Values estimated by a neural network for real and hypothetical materials (not simulated directly).

Co2H5 (R3m) | ML-r2SCAN, from the Fermi surface | mean plasma frequency: 2.6 eV